Properties predicted by machine learning for real and hypothetical materials.

Task: estimate the ML-r2SCAN+rVV10 result for melt-quenched amorphous Ge$_{40}$As$_{11}$Ag$_{10}$S$_{39}$ (remark: a learned potential made the glass).
Answer: ⟨CN⟩ 3.4

Q: What does ML-r2SCAN+rVV10 give for melt-quenched amorphous Hf$_{59}$B$_{19}$C$_{22}$ (density 2.552 g/cm³) (remark: a learned potential made the glass; the potential biases the coordination)?
A: The ⟨CN⟩ is 7.0.